Approximate values: calculated results with some random noise added.

Using approximate r2SCAN+rVV10 with HSE06 band edges, we find that the valence band lineup (film measured from the substrate) for rhombohedral BaSiF6(10-10) with a tetragonal RuIn3(001) overlayer is 6.5 eV.
The approximate r2SCAN+rVV10 with HSE06 band edges prediction for the valence band lineup (film measured from the substrate) of cuprite Cu2O(110) with a h-YInO3(10-10) overlayer is -1.76 eV.
The table lists the approximate r2SCAN+rVV10 with HSE06 band edges valence band lineup (film measured from the substrate) for hexagonal PbI2(0001) [4H polytype] with a hexagonal MoS2(0001) overlayer as about 1.1 eV.
The approximate r2SCAN+rVV10 with HSE06 band edges number for the valence band lineup (film measured from the substrate) of cubic Cu3TaS4(110) with a hexagonal WS2(0001) overlayer is -0.8 eV.
Method: approximate r2SCAN+rVV10 with HSE06 band edges; property: valence band lineup (film measured from the substrate); structure: orthorhombic FeP2(010) with a hexagonal CdSe(10-10) overlayer; value: about 0.58 eV.
For rhombohedral RhF3(10-14) with a cubic ZrO2(110) overlayer, the valence band lineup (film measured from the substrate) at the approximate r2SCAN+rVV10 with HSE06 band edges level of theory is -0.4 eV.
We report the approximate r2SCAN+rVV10 with HSE06 band edges valence band lineup (film measured from the substrate) for cubic HfO2(110) with a cubic LuNiSb(110) overlayer as about 4.3 eV.
We report the approximate r2SCAN+rVV10 with HSE06 band edges valence band lineup (film measured from the substrate) for hexagonal MoTe2(0001) with an orthorhombic InI(001) overlayer as 0.65 eV.
When Amm2 BaTiO3(010) on P213 RuSi(110) is treated with approximate r2SCAN+rVV10 with HSE06 band edges, the valence band lineup (film measured from the substrate) is about -2.44 eV.
Modelling HfO2(011) (Pbca) with a trigonal GeO2(10-10) overlayer with approximate r2SCAN+rVV10 with HSE06 band edges, one finds that the valence band lineup (film measured from the substrate) is about -0.81 eV.
Question: For tetragonal PtS(101) with a cubic In2O3(100) overlayer, what is the valence band lineup (film measured from the substrate) in approximate r2SCAN+rVV10 with HSE06 band edges? Answer: -2.27 eV.
When hexagonal WS2(0001) with a tetragonal AlGaAs2(112) [zincblende (110)] overlayer is treated with approximate r2SCAN+rVV10 with HSE06 band edges, the valence band lineup (film measured from the substrate) is about 0.0 eV.
Within the approximate r2SCAN+rVV10 with HSE06 band edges approximation, the valence band lineup (film measured from the substrate) for Cmcm CsCuO(010) on P63/mmc Zr2N2S(0001) takes the value 0.62 eV.
Approximate r2SCAN+rVV10 with HSE06 band edges puts the valence band lineup (film measured from the substrate) for orthorhombic BiInO3(100) with a cubic AlAs(110) overlayer at 1.81 eV.
For olivine-type Ca2GeO4(101) with a rhombohedral LaSb5O12(10-11) overlayer, the approximate r2SCAN+rVV10 with HSE06 band edges valence band lineup (film measured from the substrate) is about 0.20 eV.
